Surrogate-model predictions

Compound & Space group & System & Theory & Remark & Result \\
\hline
4H-SiC & P63mc & substitutional Bi on the Si site next to P substituting for C & estimated HSE06 & - & complex binding energy for total charge +2 -0.66 eV \\
monoclinic HfO2 & - & one Ba atom in place of a host Hf atom next to Sr at a site normally held by Hf & surrogate HSE06 & - & binding energy of the -2 complex 1.03 eV \\
C-type Y2O3 & - & Zn_Y substitution paired with Zr in place of one Y atom & ML-HSE06 & shallow levels aren't counted & transition level above valence band (+2/+1) 0.63 eV \\
θ-Al2O3 & - & As in interstitial configuration in charge state 0 & estimated HSE06 & - & long-range migration barrier 0.22 eV \\
SiO2 & - & H atom at an interstitial site in the -1 charge state, α-quartz & ML-predicted r2SCAN & - & migration barrier 0.75 eV \\
diamond cubic Si & Fd-3m & nearest-neighbor pair of a vacant Si site and Be replacing a Si atom & ML-predicted HSE06 & shallow levels aren't counted & ε(-1/-2) above the valence band maximum 0.87 eV \\
zinc-blende SiGe & F-43m & O_Si-Y_Si complex, an ordered alloy & surrogate HSE06 & - & binding energy for O_Si(0) + Y_Si(-1) → O_Si–Y_Si(-1) 0.98 eV \\
zinc-blende InP & F-43m & complex of substitutional B on the In sublattice and the In vacancy & ML-HSE06 & shallow levels aren't counted & +1/0 level below the conduction band minimum 1.13 eV \\
TiO2 & I41/amd & interstitial chromium diffusion, anatase, charge +4 & ML-r2SCAN & - & diffusion barrier 1.34 eV \\
monoclinic ZrO2 & - & La replacing a Zr atom next to a Ni_i interstitial & estimated HSE06 & - & binding energy (positive if they attract) (La_Zr(-1) + Ni_i(0) → La_Zr–Ni_i(-1)) 0.34 eV \\
MgO & Fm-3m & complex of a fluorine atom occupying an oxygen site and substitutional phosphorus on the magnesium sublattice & ML-estimated HSE06 & shallow levels aren't counted & depth of the 0/-1 level below the CBM 0.64 eV \\
molybdenite (MoS2) & P63/mmc & Al at a site normally held by Mo directly beside Mg occupying one Mo site & ML-predicted HSE06 & shallow levels aren't counted & -2/-3 level relative to the VBM 1.11 eV \\
HfZrO4 & Pc & interstitial Bi diffusion, ordered ferroelectric, charge +3 & estimated r2SCAN & - & rate-limiting migration barrier 1.93 eV \\
AlN & - & vacancy-assisted K on Al sites (with V_Al) in the -5 charge state, wurtzite & estimated r2SCAN & - & diffusion barrier 2.77 eV \\
hexagonal GaN & - & O on N's site next to interstitial Ga & ML-predicted HSE06 & shallow levels aren't counted & E(+4/+2) − E_VBM 1.2 eV \\
β-Si3N4 & - & nitrogen on the silicon site next to a beryllium interstitial & surrogate HSE06 & shallow levels aren't counted & thermodynamic charge transition level (-3/-4) from the valence band 5.52 eV \\